Machine-learning estimates, not calculations

## Si [Fd-3m], interstitial Cr atoms carrying total charge -1, diamond-cubic
ML-estimated r2SCAN results
diffusion barrier: 0.78 eV

## 3C-SiC [F-43m], O at a site normally held by C directly beside Mg on the Si sublattice
estimated HSE06 results
remark: shallow levels aren't counted
+1/0 ionization level above the VBM: 0.21 eV

## monoclinic ZrO2, complex of S replacing an O atom and an extra, interstitial Zr atom
ML-predicted HSE06 results
binding energy associated with S_O(0) + Zr_i(+2) → S_O–Zr_i(+2): 0.47 eV

## YF3 [Pnma], S on the F site paired with a F vacancy [0], orthorhombic
estimated r2SCAN results
diffusion barrier: 1.16 eV

## monoclinic HfO2, Nb_Hf-Nb_Hf complex
ML-estimated HSE06 results
binding energy (positive if they attract) (Fermi level at the host's own trapped hole's level): -0.13 eV

## tetragonal GeO2, complex of the Ta_Ge substitutional defect and the Fe_i defect at nearest-neighbour separation
ML-estimated HSE06 results
binding energy (positive if they attract) (Ta_Ge(+1) + Fe_i(0) → Ta_Ge–Fe_i(+1)): 0.32 eV

## α-Al2O3, vacancy-assisted Sr on Al sites (with V_Al) in the -4 charge state
ML-estimated r2SCAN results
diffusion barrier: 2.67 eV

## β-Si3N4, P in place of one N atom paired with substitutional Zr on the Si sublattice
surrogate HSE06 results
binding energy (attraction positive) for P_N(0) + Zr_Si(-1) → P_N–Zr_Si(-1): 0.18 eV

## bixbyite Sc2O3, Cl substituting for O beside an Al atom occupying a Sc site
ML-HSE06 results
binding energy (positive if they attract) (Al_Sc(+1) + Cl_O(+2) → Al_Sc–Cl_O(+3)): 0.9 eV

## hafnon, HfSiO4, substitutional La on the Hf site adjacent to a single In atom replacing Hf
surrogate HSE06 results
pair binding energy for a Fermi level at the conduction band's bottom: -0.29 eV

## C-type Y2O3, one Sn atom in place of a host Y atom adjacent to the Ge_Y substitutional defect
surrogate HSE06 results
remark: shallow levels aren't counted
transition level above valence band (+2/0): 3.46 eV

## wurtzite AlN [P63mc], extra Ni atom between lattice sites adjacent to the Ca_Al substitutional defect
surrogate HSE06 results
remark: shallow levels aren't counted
+1/0 charge-state transition energy above the VBM: 1.89 eV

## beta-Ga2O3, La occupying one Ga site paired with an extra O atom between lattice sites at nearest-neighbour distance
ML-estimated HSE06 results
remark: shallow levels aren't counted
transition level below conduction band (+1/0): 2.7 eV

## bixbyite In2O3 [Ia-3], Mo occupying one In site next to Te occupying one O site
ML-estimated HSE06 results
remark: shallow levels aren't counted
+3/+2 level relative to the VBM: 1.58 eV

## α-quartz SiO2, sodium atom occupying a silicon site next to a copper atom at an interstitial site
ML-HSE06 results
remark: shallow levels aren't counted
energy of the +2/+1 transition above the valence band top: 0.19 eV

## alpha-GaN, V_Ga-Mn_i pair
ML-predicted HSE06 results
remark: shallow levels aren't counted
transition level below conduction band (+1/0): 2.02 eV

## InGaZnO4 [P2/m], Be_Ga substitution paired with a Ta atom occupying an In site, an ordered alloy
ML-estimated HSE06 results
binding energy with pair and constituents neutral: 2.91 eV

## hexagonal La2O3 [P-3m1], Zn at a site normally held by La paired with S occupying one O site at nearest-neighbour distance
ML-HSE06 results
association energy for S_O(+4) + Zn_La(-1) → S_O–Zn_La(+3): 2.65 eV

## zinc-blende BN, extra, interstitial K atom beside a F_i interstitial
ML-estimated HSE06 results
remark: shallow levels aren't counted
thermodynamic charge transition level (+2/+1) from the valence band: 0.27 eV

## bulk 2H-MoS2, first-neighbour pair formed by the In_Mo substitutional defect and the Cl_S substitutional defect
estimated HSE06 results
pair binding energy at total charge 0: 0.89 eV

## zinc-blende GaAs, Zn_Ga-Ni_i pair
ML-predicted HSE06 results
fixed-charge binding energy (q = +1): 0.81 eV

## germanium, Be_i-Co_i complex
surrogate HSE06 results
binding energy, neutral complex from neutral partners: 0.56 eV

## zinc-blende InP [F-43m], nearest-neighbor pair of interstitial H and Hf at an In site
ML-estimated HSE06 results
association energy for Hf_In(+1) + H_i(+1) → Hf_In–H_i(+2): -0.25 eV

## wurtzite BeO, C_i-H_i pair
surrogate HSE06 results
complex binding energy for total charge +3: -0.79 eV